Properties predicted by machine learning for known or invented materials (not first-principles results)

ML-r²SCAN with HSE06's shift run on Ga6Ge68Te26 glass (at.%) (remark: a learned potential made the glass; this method failed a lab check) finished: estimated Tauc gap = 0.37 eV
ML-r²SCAN+rVV10 run on monoclinic La4Y8Sb9P3 in C2 finished: shear modulus = 41.6 GPa
ML-DFT-r2SCAN run on orthorhombic Y3Lu2Co15Si10 in Imma, Co and Si on each other's sites, charge: 0 finished: energy to exchange two nearby atoms = 1.58 eV
ML-r²SCAN+rVV10 with HSE06 band edges run on Pmmn Cu3Al(100) on P-3m1 Ag2BaS2(0001) (remark: this method failed a lab check) finished: electron barrier = 0.71 eV
ML-DFT-r2SCAN run on Si0.74Al0.19Ti0.07O1.01N0.59 glass (remark: a learned potential made the glass) finished: estimated gap with tail states = 2.15 eV
ML-r²SCANh run on tetragonal Ba2Mg2TiP4 in P4_2/mcm finished: static dielectric constant = 16.1
ML-DFT-HSE06 run on orthorhombic GaAl3N4 in C222, Al interstitial (Al_i) (remark: further charges may be stable) finished: transition level above valence band (+1/0) = 4.34 eV
ML-DFT-r2SCAN run on CsLiMgH4 in P63, (10-10) surface finished: ionization potential = 4.56 eV
ML-r²SCAN+rVV10 run on HgIn(10-14)/MgSc2S4(100) interface, coincidence cell 2 (remark: this method failed a lab check) finished: work of separation = 0.72 J/m²
ML-DD-RSH-CAM run on hexagonal GaF3 in P6_3/m, F vacancy (V_F) (remark: further charges may be stable) finished: transition level above valence band (0/-1) = 9.19 eV
ML-r²SCAN with HSE06 band edges run on Si(100) contacted by Ni3Sn4, with Ge segregation (remark: this method failed a lab check) finished: electron barrier = 0.57 eV
ML-DFT-HSE06 run on Sc3GaO6 in Cmc21, O vacancy (remark: further charges may be stable) finished: transition level above valence band (+1/0) = 4.10 eV
ML-DFT-r2SCAN run on orthorhombic SrCuO2 in Pnma finished: mean linear thermal expansion at 300 K = 12.1 ppm/K
ML-r²SCAN0 run on cubic Rb2TiTeO6 in Fm-3m finished: static dielectric constant = 28.7
ML-DFT-r2SCAN run on rhombohedral SrNi2Sn in R-3m finished: resistivity at 300 K = 13.3 μΩ cm
an ML model of a dielectric-dependent hybrid with spin–orbit coupling run on LaGaO3/SrZr0.5Sn0.5O3 on CaTiO3(001) (remark: this method failed a lab check) finished: electron barrier from the first layer into the second = 0.59 eV